ML estimates for materials that may not exist (not calculations):

When amorphous TaTeSe (atomic ratio Ta:Te:Se = 11:62:27) is calculated with ML-r2SCAN+rVV10 (remark: a learned potential made the glass), the elastic modulus is 20.5 GPa.
When amorphous Se73H15C12 at 2.323 g/cm³ is calculated with ML-r2SCAN+rVV10 (remark: a learned potential made the glass), the elastic modulus is 25.4 GPa.
When amorphous Fe66Al25Ge9 oxide is calculated with ML-r2SCAN+rVV10 (remark: a learned potential made the glass), the elastic modulus is 109 GPa.
When amorphous MoLa (atomic ratio Mo:La = 67:33) is calculated with ML-r2SCAN (remark: a learned potential made the glass; the modulus is about 15% above a fully relaxed glass's), the elastic modulus is 57 GPa.
We ran ML-r2SCAN+rVV10 on amorphous Hf70N30 oxide (remark: a learned potential made the glass) and found that its elastic modulus is 125 GPa.
We ran ML-r2SCAN on amorphous P86B14 (remark: a learned potential made the glass; the modulus is about 15% above a fully relaxed glass's) and found that its elastic modulus is 56 GPa.
We ran ML-r2SCAN+rVV10 on amorphous Co51Hf31Cu18 oxide (remark: a learned potential made the glass) and found that its elastic modulus is 114 GPa.
We ran ML-r2SCAN+rVV10 on amorphous GeSbS (atomic ratio Ge:Sb:S = 22:36:42) (remark: a learned potential made the glass) and found that its elastic modulus is 27.4 GPa.
We ran ML-r2SCAN+rVV10 on amorphous GaAsSeS (atomic ratio Ga:As:Se:S = 30:17:47:6) (remark: a learned potential made the glass) and found that its elastic modulus is 31.9 GPa.
When amorphous GeTeSe (atomic ratio Ge:Te:Se = 60:12:28) is calculated with ML-r2SCAN+rVV10 (remark: a learned potential made the glass), the elastic modulus is 39.9 GPa.
We ran ML-r2SCAN+rVV10 on amorphous Ge50Na7Se43 (remark: a learned potential made the glass) and found that its elastic modulus is 35.2 GPa.
When amorphous B–Al–Si–O–N (17.8 at.% B, 14.2 at.% Al, 7.5 at.% Si, 55 at.% O and 5.4 at.% N) is calculated with ML-r2SCAN+rVV10 (remark: a learned potential made the glass), the elastic modulus is 74 GPa.
We ran ML-r2SCAN+rVV10 on amorphous Si71Al27B2 oxide (remark: a learned potential made the glass) and found that its elastic modulus is 74 GPa.
When amorphous Na–Si–B–O (23.4 at.% Na, 17.4 at.% Si, 5 at.% B and 54.1 at.% O) is calculated with ML-r2SCAN+rVV10 (remark: a learned potential made the glass), the elastic modulus is 44.0 GPa.
We ran ML-r2SCAN on amorphous ZrNbCuTe (atomic ratio Zr:Nb:Cu:Te = 46:31:4:19) (remark: a learned potential made the glass; the modulus is about 15% above a fully relaxed glass's) and found that its elastic modulus is 82 GPa.
When amorphous O35Si50Sr15 at 2.629 g/cm³ is calculated with ML-r2SCAN+rVV10 (remark: a learned potential made the glass), the elastic modulus is 98 GPa.